Estimated by a model fitted to DFT

Calculations on the -4 state of Ti on Zr moving with a neighbouring V_Zr in ZrO2 in P42/nmc (tetragonal) with surrogate r2SCAN yield a diffusion barrier of 2.98 eV.

With estimated r2SCAN, we obtain for substitutional Ni on the Si sublattice diffusing with a Si vacancy with charge +2 in 3C-SiC a migration energy of 5.68 eV.